Predictions of a model fitted to DFT for possibly hypothetical materials (not calculations).

Crystal; Space group; System; Method; E_mig [eV]
trigonal GeTe₂Ti₂; P3̄c1; Te diffusion via vacancies, path: the easiest; ML-r2SCAN on a learned potential's paths; 1.38
hexagonal AlCNb₂; P6₃/mmc; Al diffusion via vacancies, path: the easiest; ML-r2SCAN on a learned potential's paths; 0.71
Th3CoPd4Rh4; P-1; Rh migration by the vacancy mechanism, path: the easiest; ML-r2SCAN on a learned potential's paths; 1.51
InAuO3; Pbcm; In migration by the vacancy mechanism, charge: 3, path: the easiest; ML-r2SCAN on a learned potential's paths; 2.01
tetragonal Al₂S₂Se; I4₁md; S diffusion via vacancies, ion charge: -2, path: the easiest; ML-HSE06 on a learned potential's paths; 1.31
orthorhombic BCoCr; Cmcm; B diffusing interstitially, path: the easiest; ML-r2SCAN on a learned potential's paths; 1.67
BeSe; F-43m; Be migration by the vacancy mechanism, charge: 2, path: the easiest; ML-HSE06 on a learned potential's paths; 1.65
orthorhombic MgNb₂O₆; Pbam; O diffusion via vacancies, ion charge: -2, path: the easiest; ML-HSE06 on a learned potential's paths; 0.77